Approximate values from a learned model for real and hypothetical materials (not first-principles results):

At the ML-r²SCAN level, K3Rb3Al6Cd3O16 in C2/c shows a predicted direct gap E_g^dir of 2.8 eV. At the ML-r²SCANh level, LiAgBeSnS₄ in Pc shows a predicted direct gap E_g^dir of 3.0 eV. At the ML-r²SCAN level, Sr₂Cu(HSeO₃)₂(SeO₃)₂ in P1̄ shows a predicted direct gap E_g^dir of 2.0 eV. At the ML-r²SCAN level, BaBeGeO4 in P31c shows a predicted direct gap E_g^dir of 4.7 eV. At the ML-HSE06 level, ordered AcIn₀.₆Ga₀.₄SeO₂ in I4₁md shows a predicted direct gap E_g^dir of 2.4 eV. According to ML-r²SCAN+U, WV₂(PO₄)₃ in P1̄ has a predicted direct gap E_g^dir of 0.6 eV. At the ML-HSE06 level, PbTiO₄ in Cmmm shows a predicted direct gap E_g^dir of 2.4 eV. At the ML-GW (G0W0@r²SCAN) level, GaIn₂N₃ in Cc shows a predicted direct gap E_g^dir of 1.1 eV. At the ML-r²SCAN+rVV10 level, YRh₃O₆ in P2₁/m shows a predicted direct gap E_g^dir of 1.3 eV. According to ML-HSE06, La₂TiN₂Se₂ in P4₃ has a predicted direct gap E_g^dir of 1.5 eV. According to ML-r²SCAN, Cs4Rb2TlInF12 in Cmc21 has a predicted direct gap E_g^dir of 4.0 eV. At the ML-HSE06 level, Na₃LaNp₂Se₆ in C2/m shows a predicted direct gap E_g^dir of 1.8 eV. At the ML-r²SCAN+rVV10 level, Si₂₈H₁₂F₄N₄O₂S₂ in P1̄ shows a predicted direct gap E_g^dir of 1.7 eV. At the ML-HSE06 level, CsBr₂F in P4/mmm shows a predicted direct gap E_g^dir of 3.1 eV. At the ML-r²SCAN+rVV10 level, MgNpSbBr₈ in P4₂/mnm shows a predicted direct gap E_g^dir of 1.6 eV. At the ML-r²SCAN+rVV10 level, HgZnGeSe₄ in I4̄ shows a predicted direct gap E_g^dir of 1.2 eV.